Crystal, Space group, System, Theory, Remark, Result
Al0.1875Ga0.8125As0.1875P0.8125/Al0.5Ga0.5As0.8125Sb0.1875 heterostructure on Ge(110), -, -, ML-HSE06 + SOC, this method failed a lab check, hole barrier from the first layer into the second -0.45 eV
monoclinic MoTe2 (001) deposited on AgInO2 (01-12), -, -, ML-r2SCAN+rVV10 with HSE06 band edges, this method failed a lab check, electron barrier 0.38 eV
FeNbAs, F-43m, -, ML-HSEsol, without LO-TO splitting, highest zone-center phonon 292 cm-1
GaScBa2O5, Cmc21, -, ML-r2SCAN, -, hole mass 4.6 m_e
"HfO2 with a largely disordered CdPt overlayer, interfacial oxygen 7 nm⁻²", -, -, ML-r2SCAN, a learned potential made the glass, unrelaxed work of separation 3.31 J/m²
Na3Ag3MgBr8, R-3m, -, ML-HSE06, -, estimated band gap 3.73 eV
Cs2H3AsSeO8, P-1, -, ML-r2SCANh, -, electronic permittivity 2.35
SrH11C4N2Cl5, Imm2, "H vacancy (V_H) diffusion, ion charge: 1, path: the easiest", ML-r2SCAN+rVV10 on a learned potential's paths, -, migration barrier 0.39 eV
Na2S·5H2O, Cmcm, -, ML-r2SCAN, -, formation energy -1.15 eV/atom
(01-12)-oriented V6TbS8 surface, R-3, -, ML-r2SCAN, -, work function 4.64 eV
InGaAs (In fraction 0.875)/Hg0.1875Cd0.6875Mg0.125S0.875Se0.125 heterostructure on InP(001), -, -, ML-HSE06 + SOC, this method failed a lab check, hole barrier from the first layer into the second 1.27 eV
AgAlCa2, P4mm, -, ML-r2SCAN, -, bulk modulus 35.6 GPa
K3VSe4, Pnma, (010) surface, ML-r2SCAN, -, ionization potential 4.16 eV
InAlAs2 (001) contacted by ScIr, -, -, ML-r2SCAN with HSE06 band edges, this method failed a lab check, electron barrier 0.44 eV
Mg, I41/amd, dilute Si solute, ML-r2SCAN, -, heat of solution from its element 0.02 eV
MnKPO3F3, P21/c, -, ML-r2SCAN+U+rVV10, -, shear modulus 20.7 GPa
K4Mn3RhO7, P21/c, -, ML-HSE06, -, estimated band gap 2.35 eV
BaAg2MgV2O8, P-3, "(10-10) surface, from the bulk band edges", ML-r2SCAN, -, ionization potential 6.78 eV
Cu2SiSeS2, Imm2, "substitutional N on the Se site, at the chemical potential limit most favorable to the defect", ML-r2SCAN with HSE06 band edges, further charges may be stable, formation energy with Fermi level in mid gap 2.18 eV
amorphous Zn64Ga22Cu14 oxide, -, -, ML-r2SCAN, a learned potential made the glass, static dielectric constant 12.4
In0.9375Ga0.0625As0.3125P0.6875/In0.625Al0.375As on InP(110), -, -, ML-HSE06 + SOC, this method failed a lab check, electron barrier from the first layer into the second 0.21 eV
P-3m1 Zr5Te6(11-20) on Pcca BiGaO3(001), -, -, ML-r2SCAN+rVV10 with HSE06 band edges, this method failed a lab check, electron barrier 0.34 eV
Y, P63/mmc, dilute Rh solute, ML-r2SCAN, -, heat of solution from its element -0.70 eV
CaCr2O4, Pccn, at 300 K, ML-r2SCAN+U, -, isotopically pure lattice thermal conductivity 18.5 W/(m K)
YGe3N5, R-3, T = 300 K, ML-r2SCAN, -, isotopically pure lattice thermal conductivity 3.4 W/(m K)
bilayer Li2WSe4, -, -, ML-r2SCAN+rVV10, this method failed a lab check, work of separation 0.205 J/m²
V in Ta at 650 K, -, -, ML-r2SCAN, -, free energy of segregation to grain boundaries -0.35 eV
ZrCs2I5F, Cm, -, ML-r2SCAN+U, -, electron effective mass 1.94 m_e
BaN2H6F2, C2/m, -, ML-r2SCAN+rVV10, -, electron effective mass 0.53 m_e
Nb (110)/Al-terminated AlB2 (0001) stack, -, -, ML-r2SCAN+rVV10, this method failed a lab check, work of separation 4.40 J/m²
KTlClF, Fm-3m, -, ML-r2SCAN, -, electronic permittivity by r2SCAN 3.02
bilayer ZrTaSe4, -, -, ML-r2SCAN+rVV10, this method failed a lab check, work of separation 0.333 J/m²